Task: estimate the ML-r²SCAN+rVV10 result for NiV2Se7 in #12.
Answer: elastic constant (C11) 53 GPa